According to ML-DFT-HSE06, KNaY2F8 (110) [Pmmm, #47] (from the bulk band edges) has an ionization energy of 9.44 eV.